Estimated by a model fitted to DFT

AlN (aluminium nitride), sodium–scandium complex (Na_{Al}–Sc_{Al})
functional: surrogate HSE06 hybrid DFT
remark: shallow levels aren't counted
charge-state transition level (2−/1−) referenced to the VBM: 1.72 eV

2H-moly disulfide, lutetium–zirconium complex (Lu_{Mo}–Zr_{Mo})
functional: ML-HSE06 hybrid DFT
remark: shallow levels aren't counted
charge-state transition level (2−/1−) referenced to the VBM: 0.25 eV